Estimates, from a fitted model

compound | ML-estimated melting point [kelvin]
Y4Sb3Te: 2492
Gd26Rh8In9: 1230
Li2RuS3: 1027
H12Tm: 262
Ce0.9La0.1Cu1.06As2: 1537
MgCdAg2Te3S3: 922
DyPt4Au: 2089
In2Se2Rh3 [C2/m]: 1270
GaO3: 1029
germanium(II) oxide (GeO): 1023
SbF2: 610
Ti4GeC3: 2604
KGe2: 904
ScCr2: 1735
MgPt [No. 221]: 1977
CaSnCu2S4: 1201
In3HSe3Cl4: 652
K2RuBr6: 718
Rb2MgSi5O12: 1436
SiPtW: 1892
scandium triiodide (ScI3): 1009
ZrInFe: 1503
Rh0.067Ir0.603S2: 1438
CrBr5: 459
CsLi(NH2)2: 576
LiNiF3: 1261
Y3Sc5Ge10: 1572
RbEuCl3: 1018
Rb3Mn2Br7: 845
SrRh [No. 221]: 1252
Be3EuCd4GeTe10: 1094
LuPWO6: 1685